In place of calculations or measurements, all entries below give a machine-learned model's estimate of what the named method would yield. Some random noise has been added.

For the 1NN complex of Sc on the Te sublattice with a single S adatom in ML MoTe2, surrogate HSE06 gives the defect binding energy (pair and separate parts all uncharged, positive means bound) as about 2.6 eV.
Surrogate HSE06 pair binding energy (positive = bound) for neutral defects for a S–Br defect pair (S_O–Br_O) in alpha-aluminum(III) oxide: 0.5 eV.
We consider Zn replacing Ge next to P replacing O (Zn_Ge–P_O) in α-quartz germanium(IV) oxide, for which the surrogate HSE06 binding energy E_b (neutral pair from neutral constituents, energy released on pairing) is 5.0 eV.
Using surrogate HSE06, we find that the binding energy Eb (positive if bound) for neutral pair from neutral constituents for the (As_O + Br_O) complex in rutile TiO2 (P4_2/mnm, tetragonal) is about 1.2 eV.
Result for the (Bi_O–Va_O) defect complex in antiferrodistortive SrTiO3, surrogate HSE06 level, binding energy (positive if they attract) (between neutral defects): about 2.6 eV.
According to surrogate HSE06, the binding energy (positive if they attract) (between neutral defects) for Pd on Al's site next to Zr on Al's site in zinc-blende AlAs (F-43m) equals 0.6 eV.
The surrogate HSE06 data give the binding energy (positive if they attract) (between neutral defects) for the complex formed by Pt on the Ti site and Ni on the Sr site in antiferrodistortive strontium titanate as 1.8 eV.
The predicted binding energy (positive if they attract) (between neutral defects) for a sodium-on-zinc substitution adjacent to zirconium at an interstitial site in monoclinic InGaZnO4 (P2/m, ordered alloy phase), using surrogate HSE06, is 4.48 eV.
At the surrogate HSE06 level, the binding energy (positive if they attract) (between neutral defects) for a vacancy of In next to As on In's site in zinc-blende InP (F-43m) is 1.9 eV.
Note on F on O's site next to interstitial Mn in rhombohedral LaAlO3 (R-3c): E_bind (isolated defects minus complex) for neutral pair from neutral constituents with surrogate HSE06 is about 0.57 eV.
This section concerns interstitial Mn next to interstitial Na in zinc-blende GaSb (F-43m), whose pair binding energy (neutral defects, isolated defects minus complex) in surrogate HSE06 is about 0.9 eV.
Next is the bismuth-bismuth pair (Bi_O–Bi_O) in rutile germania (#136), where surrogate HSE06 puts the binding energy (neutral defects, > 0 is attractive) at -0.2 eV.
The surrogate HSE06 number for the binding energy of the complex (isolated defects minus complex) for neutral defects of Li_{Al}–O_{N} in AlN is 5.0 eV.
Turning to Cd on In's site next to interstitial Cl in CuAu-I ordered InGaAs2 (P-4m2, an ordered alloy), the surrogate HSE06 pair binding energy for neutral defects (positive means attraction) amounts to 0.80 eV.
The surrogate HSE06 number for the binding energy of the complex for neutral pair from neutral constituents (positive if bound) of a Pd interstitial complexed with a Sc interstitial in zinc-blende GaP is 1.39 eV.
We consider the (Fe_Al + B_Al) complex in alpha-aluminum(III) oxide, for which the surrogate HSE06 binding energy (positive if they attract) (between neutral defects) is 1.4 eV.
